KNa2SbS4 (I-42m) / ML-r²SCAN / predicted band-gap energy (incl. SOC) 2.70 eV
rhombohedral GaCaTe2 (R-3m, No. 166) / ML-HSE06 / predicted band-gap energy (incl. SOC) 0.02 eV
trigonal InYTeO6 (P312, No. 149) / ML-HSE06 / predicted band-gap energy (incl. SOC) 4.59 eV
hexagonal NbPtSr2N (P-6m2, No. 187) / ML-r²SCAN+rVV10 / predicted band-gap energy (incl. SOC) 0.00 eV